Output of a DFT surrogate for materials that may not exist (not first-principles results):

[ML-DFT (r2SCAN)] Mg0.33Ta0.31Si0.22Y0.14O1.755 glass (remark: a learned potential made the glass): energy of formation (E_form) = -3.08 eV atom⁻¹
[ML-DFT (r2SCAN)] Ga0.59La0.41O1.5 glass (remark: a learned potential made the glass): energy of formation (E_form) = -2.82 eV atom⁻¹
[ML-DFT (r2SCAN)] amorphous Mg64Si36 oxynitride with 12% N (remark: a learned potential made the glass): energy of formation (E_form) = -2.67 eV atom⁻¹
[ML-DFT (r2SCAN)] GeTaOxNy glass (Ge:Ta = 78:22, O:N = 63:37) (remark: a learned potential made the glass): energy of formation (E_form) = -1.65 eV atom⁻¹